Calculated results with some random noise added

α-quartz SiO2 (space group P3221), substitutional Hf on the Si site directly beside a vacant O site; approximate HSE06 (remark: Hf_Si–v_O(+2) may not be converged); +2/0 level, VBM-referenced: 3.32 eV